The numbers that follow are not calculations or measurements: all are machine-learned estimates of what the specified method would give. Some random noise has been added.

In the ML-predicted r2SCAN description of Mg at a site normally held by Si located at the Si(110)/CuTe (relaxed from COD 1526237) boundary (remark: an idealized interface), the segregation energy per atom (most stable interface position minus a position inside the semiconductor) is -3.0 eV.
For reference, the ML-predicted r2SCAN segregation energy (negative when the best interface site is more stable than a site inside the semiconductor) for one Al atom in an interstitial position in the interfacial region of Ni2B/Si(001) (remark: an idealized interface) is about -2.2 eV.
The interface segregation energy for the IrSn/Si(001) heterointerface hosting Ga on a host lattice site (remark: an idealized interface), according to ML-predicted r2SCAN, is -0.86 eV.
Using ML-predicted r2SCAN, we find that the segregation energy (dopant energy at the best interface site minus that inside the semiconductor) for Mo at an interstitial site at the buried interface of Lu-covered Si(110) (remark: an idealized interface) is -1.8 eV.
Method: ML-predicted r2SCAN; property: segregation energy (negative when the best interface site is more stable than a site inside the semiconductor); structure: an extra W atom between lattice sites at an interface site in the ScGe (CrB type)/Si(001) stack (remark: an idealized interface); value: -3.2 eV.
In this work, the minimum segregation energy (interface minus semiconductor interior, at the most favourable site) for the Bi_Si substitutional defect sitting between the Ru2Si film and the SiGe(110) surface (remark: an idealized interface) at the ML-predicted r2SCAN level is -1.1 eV.
Using ML-predicted r2SCAN, we find that the best-site segregation energy for an interstitial Mo atom in the interfacial region of La (fcc)/SiGe(110) (remark: an idealized interface) is -1.7 eV.
The table lists the ML-predicted r2SCAN energy of segregation (dopant at the optimal interface site minus dopant in the semiconductor) for a single Nb interstitial at the interface of Sr on Ge(001) (remark: an idealized interface) as -2.02 eV.
In ML-predicted r2SCAN, the interface segregation energy (lowest-energy interface site minus semiconductor bulk site) associated with HfSn (relaxed from COD 2310242) on Ge(001) with the B_Ge substitutional defect at the interface (remark: an idealized interface) is -1.28 eV.
[ML-predicted r2SCAN] The interfacial dopant segregation energy for one Au atom in an interstitial position placed at the Re-on-SiGe(110) interface (remark: an idealized interface) is about -1.9 eV.
We consider the Sr/Si(001) interface with the Ga-on-Si substitution (remark: an idealized interface), for which the ML-predicted r2SCAN minimum segregation energy (interface minus semiconductor interior, at the most favourable site) is -1.2 eV.
